Crystal; Symmetry; Theory; Combined IR intensity of all vibrational modes [km/mol]
monoclinic MgCa2O3; Cc, no. 9; ML-r2SCAN; 3601